Surrogate-model predictions

[ML-predicted r²SCAN+rVV10] Pnnm CuSe2(001) on I4/mcm CsN3(101) (remark: this method failed a lab check: work of separation): work of separation = 0.43 J/m²
[ML-predicted r²SCAN+rVV10] LaTaO4 (100) [P2_1/c]/ZnAl2O4 (110) [Fd-3m]: work of separation = 1.62 J/m²